Output of a DFT surrogate for real and hypothetical materials (not first-principles results)

crystal; space group; case; method; remark; result
Cs2CuVO5; P21/m, No. 11; -; ML-r²SCAN+U; -; estimated band-gap energy 1.09 eV
MgTiTeS6; P-31c, No. 163; at 300 K; ML-DFT-r2SCAN; -; lattice thermal conductivity κl in the absence of isotopic disorder 2.66 W/m-K
glassy Ti22.2Zn6.9Nb5.6O65.3; -; -; ML-r²SCAN+rVV10; a learned potential made the glass; ΔE_form -2.98 eV atom⁻¹
Ti5CoH12; P-3, No. 147; -; ML-DFT-r2SCAN; -; elastic shear modulus 66 GPa
PbTiO3–LaAlO3 heterointerface (substrate: SrTiO3(001)); -; -; an ML model of a dielectric-dependent hybrid + spin-orbit coupling; this method failed a lab check; valence-band edge of PbTiO3 above that of LaAlO3 1.17 eV
UNi2Pd2; P4332; -; ML-DFT-r2SCAN; -; E_f -0.34 eV atom⁻¹
GaPtTe; F-43m; -; ML-DFT-HSE06; -; estimated band-gap energy 0.00 eV
Fm-3m AgBr(111) on I4/mmm Th2N2Te(103); -; -; ML-r²SCAN+rVV10 with HSE06 band edges; -; valence-band edge of AgBr above that of Th2N2Te -1.32 eV
V2PoS6; P-1; -; ML-DFT-HSE06; without LO-TO splitting; ω_max(Γ) 458 cm⁻¹
Ru5Pt4; P-1, No. 2; (11-2) face; ML-DFT-r2SCAN; -; specific surface energy 2.21 J/m^2
ordered Li2CuSb0.5P0.5; Pmn21, No. 31; -; ML-DD-r²SCANH with spin-orbit coupling; -; estimated band-gap energy 1.01 eV
C20H32O2Ti4; P-1, No. 2; -; ML-r²SCAN+rVV10; -; valence-band hole effective mass 12.8 m0